Estimated by a model fitted to DFT

Cu(110) [Fm-3m]/Ba3SiO5(001) [I4/mcm] interface / surrogate r2SCAN+rVV10 (remark: this method failed a lab check: work of separation) / W_sep 1.1 J m-2
Fd-3m Ge(111) on I4/mcm TlInTe2(110) / surrogate r2SCAN+rVV10 / W_sep 1.2 J m-2
SrSb2O6(11-20) [P-31m]/CaAl4O7(100) [C2/c] interface / surrogate r2SCAN+rVV10 / W_sep 2 J m-2
P42/mnm IrO2(100) on Im-3m Na(100) / surrogate r2SCAN+rVV10 / W_sep 2.5 J m-2
Ir(111) [Fm-3m]/LaSn3(100) [Pm-3m] interface / surrogate r2SCAN+rVV10 / W_sep 3.4 J m-2
RuB2(001) [Pmmn]/Pm(0001) [P6_3/mmc] interface / surrogate r2SCAN+rVV10 / W_sep 3.5 J m-2
Pm-3m CoGa(110) on I4/mmm VNi3(112) / surrogate r2SCAN+rVV10 / W_sep 4.3 J m-2
Zn2SnO4(101) [Imma] [spinel (111)]/SiC(111)B [F-43m] interface / surrogate r2SCAN+rVV10 / W_sep 2.8 J m-2